SrYAgS2Se [Cmcm] by ML-r²SCAN+rVV10 and r²SCAN → IR intensity of the most intense mode 587 km/mol
RbNa2BSe2O [Pmmn] by ML-r²SCAN → IR intensity of the most intense mode 932 km/mol